Rough figures, taken from calculations and perturbed at random.

Q: What is the approximate r2SCAN (Ansatz, unrelaxed) segregation energy relative to the bulk for B in a void of the film (site 3, with 3 Ti, 4 Ge and 1 Si as neighbours) at a contact of amorphous Ti0.50(Si,Ge)0.50 on Si0.5Ge0.5, sample 16? A: about -0.7 eV.
Going by approximate r2SCAN (VASP, relaxed), the segregation energy relative to the bulk for Al for Ge in plane 1 (site 3, with 1 Ge and 3 Si as neighbours) at a contact of amorphous Ti0.50(Si,Ge)0.50 on Si0.5Ge0.5, sample 11 should be -0.4 eV.
If you need the segregation energy relative to the bulk for the Ga-for-Ge substitution at plane 4, site 3 (2 Ge + 2 Si coordination) in a-Ti0.50(Si,Ge)0.50-on-Si0.5Ge0.5 contact sample 10, approximate HSE06+SOC gives -0.67 eV.
Approximate HSE06+SOC predicts the segregation energy relative to the bulk for a-Ti0.50Si0.50/Si interface model 14 with P_Si in plane 5 (site 4, 4 Si in the first shell) to be -0.3 eV.
The table lists the approximate r2SCAN (VASP, relaxed) segregation energy relative to the bulk for P_Si in the film at the a-Ni0.50Si0.50/Si interface (sample 3, site 10, neighbors: 7 Ni, 2 Si) as about -0.07 eV.
Our approximate HSE06+SOC estimate of the segregation energy relative to the bulk for substitutional B on Ge site 3 (4 Ti and 3 Si neighbors) in the amorphous Ti0.50(Si,Ge)0.50 contact film on Si0.5Ge0.5 (wide sample 3) is -1.5 eV.
Estimated segregation energy relative to the bulk for a-Ti0.33Si0.67/Si interface model 4 with In_Si in plane 2 (site 3, 4 Si in the first shell) (approximate r2SCAN (VASP, relaxed, spin orbit: False)): -0.33 eV.
The segregation energy relative to the bulk obtained with approximate r2SCAN (VASP, relaxed, spin orbit: False) for Sb_Si in the film at the a-Ti0.33Si0.67/Si interface (sample 2, site 1, neighbors: 2 Ti, 3 Si) is about -1.4 eV.
Checked the approximate HSE06+SOC segregation energy relative to the bulk for substitutional P at the Ge site with 1 Ti and 3 Si neighbours (site 3) in the amorphous layer of the a-Ti0.50(Si,Ge)0.50/Si0.5Ge0.5 contact (sample 7) and got -1.60 eV.
For a-Ti0.50Si0.50/Si interface model 3 with Sn_Si in plane 3 (site 1, 4 Si in the first shell), the segregation energy relative to the bulk expected from approximate r2SCAN (VASP, relaxed, force limit: 0.02, k points: 4, spin orbit: False) is 0.1 eV.
Approximate r2SCAN (VASP, relaxed, spin orbit: False) segregation energy relative to the bulk for a-Ti0.33(Si,Ge)0.67/Si0.5Ge0.5 contact sample 4 with In incorporated on Ge site 4 (layer 3, neighbouring atoms: 1 Ti, 1 Ge, 3 Si): about -0.5 eV.
Modelling a-Ti0.50Si0.50/Si interface model 14 with P_Si in plane 4 (site 4, 4 Si in the first shell) with approximate HSE06 (VASP, unrelaxed, k points: 2), one finds that the segregation energy relative to the bulk is -0.44 eV.
